Estimated by a model fitted to DFT

formula	method	remark	work of separation [J/m²]
hexagonal Hf5Al3N (10-10) on top of tetragonal BaMoO4 (001)	surrogate r2SCAN+rVV10	this method failed a lab check: work of separation	1.01
bcc V (110) on top of cubic Na2Se (111)	surrogate r2SCAN+rVV10	this method failed a lab check: work of separation	0.68
rhombohedral B (01-12) on top of orthorhombic MgSiN2 (010)	surrogate r2SCAN+rVV10	-	3.86
perovskite KMgH3 (100) on top of tetragonal SnO (001)	surrogate r2SCAN+rVV10	-	0.18
monoclinic HfO2 (10-1) on top of trigonal CaMg2N2 (10-11)	surrogate r2SCAN+rVV10	-	1.7
hexagonal MnAs (10-10) on top of cubic MgAl2O4 (100)	surrogate r2SCAN+rVV10	this method failed a lab check: work of separation	1.45
P4/mbm Hf3Ge2(100) on P63/mmc Ti(0001)	surrogate r2SCAN+rVV10	-	3.94
Pnma Ru4Si3(001) on P-6m2 TaN(11-20)	surrogate r2SCAN+rVV10	-	3.65
orthorhombic V3B4 (112) on top of rock-salt PaN (100)	surrogate r2SCAN+rVV10	-	2.54
TaN (11-20) (P-62m) on top of cubic VN (100)	surrogate r2SCAN+rVV10	-	2.91
hexagonal WC (10-10) on top of cubic ZnAl2O4 (100)	surrogate r2SCAN+rVV10	this method failed a lab check: work of separation	1.65
WC-type ZrTe (11-20) on top of tetragonal MoSi2 (110)	surrogate r2SCAN+rVV10	-	2.23
fcc Ni (111) on top of cubic C (111)	surrogate r2SCAN+rVV10	this method failed a lab check: work of separation	5.24
cubic FeNi3 (100) on top of cubic BaO (100)	surrogate r2SCAN+rVV10	this method failed a lab check: work of separation	0.69
cubic Ca (100) on top of bcc W (111)	surrogate r2SCAN+rVV10	-	2.51
Pnnm PtGe2(101) on Pm-3m ZrRh3(100)	surrogate r2SCAN+rVV10	-	3.77
P6322 BaAl2O4(0001) on Pnma GeSe(100)	surrogate r2SCAN+rVV10	-	0.7
tetragonal MoSi2 (001) on top of cubic NdSe (100)	surrogate r2SCAN+rVV10	-	1.93
cubic LaRu2 (111) on top of tetragonal Mo5Si3 (110)	surrogate r2SCAN+rVV10	-	3.46
TaN (10-10) (P-62m) on top of tetragonal Ta2Si (112)	surrogate r2SCAN+rVV10	-	5.47
loellingite FeAs2 (010) on top of trigonal La2O3 (0001)	surrogate r2SCAN+rVV10	-	0.64
C15 YNi2 (100) on top of Chevrel-phase Mo3Te4 (10-11)	surrogate r2SCAN+rVV10	-	2.23
hexagonal Ni3N (0001) on top of chalcopyrite CaGeN2 (001)	surrogate r2SCAN+rVV10	this method failed a lab check: work of separation	2.71
rhombohedral Bi (0001) on top of monoclinic As2Te3 (001)	surrogate r2SCAN+rVV10	this method failed a lab check: work of separation	0.36